Machine-learning estimates

## monoclinic Hg5RbBr11 [C2/m]
ML-r²SCAN+rVV10 results
hole mass: 2.8 m_e

## NbIr (101)/TlAlF4 (001)
ML-r²SCAN+rVV10 with HSE06 band edges results
remark: this method failed a lab check
electron barrier: 1.4 eV